{"formula": "BiCsSbZn", "sg": "Pca2_1, #29", "xc": "ML-HSE06", "estimated band gap [eV]": 0.15}
{"formula": "N3SrY", "sg": "Pbcm, #57", "xc": "ML-HSE06", "estimated band gap [eV]": 1.21}
{"formula": "Ba3PbSe4", "sg": "Cmmm", "xc": "ML-HSE06", "estimated band gap [eV]": 2.77}
{"formula": "CrEuO4Sr", "sg": "I4mm, #107", "xc": "ML-HSE06", "estimated band gap [eV]": 1.91}